At the ML-r²SCAN level, Ir₂Rh₃Ba₂B₄ in Fmmm, #69 shows an imaginary part of the interband dielectric function at 2 eV of 16.2.

According to ML-r²SCAN, Zn₃Au in Cmcm, #63 has an imaginary part of the interband dielectric function at 2 eV of 24.4.

According to ML-r²SCAN, Pt₁₇Fe₂Ga₅Tm₂Sr₂ in Pmmm, #47 has an imaginary part of the interband dielectric function at 2 eV of 23.9.

At the ML-r²SCAN level, Y₁₂Si₂Ge₆C in R3m, #160 shows an imaginary part of the interband dielectric function at 2 eV of 16.9.

At the ML-r²SCAN+rVV10 level, Rh₂Y₆S in P2₁/c, #14 shows an imaginary part of the interband dielectric function at 2 eV of 13.5.

According to ML-r²SCAN, In₄MoLa in Immm, #71 has an imaginary part of the interband dielectric function at 2 eV of 23.1.

According to ML-r²SCAN, SrAu10Sb in Pmmm has an imaginary part of the interband dielectric function at 2 eV of 14.6.

At the ML-r²SCAN level, Zn₂Ag₃Fe₃ in P6₃/mcm, #193 shows an imaginary part of the interband dielectric function at 2 eV of 17.4.

At the ML-r²SCAN level, La7Tl3N2 in Cmmm shows an imaginary part of the interband dielectric function at 2 eV of 18.1.

According to ML-r²SCAN, LiAl2O4 in Fd-3m has an imaginary part of the interband dielectric function at 2 eV of 0.416.

At the ML-r²SCAN level, Fe₅AuRu₄ in P4/mmm, #123 shows an imaginary part of the interband dielectric function at 2 eV of 35.1.

At the ML-r²SCAN level, CaPt2ZnIn in I-4m2 shows an imaginary part of the interband dielectric function at 2 eV of 11.7.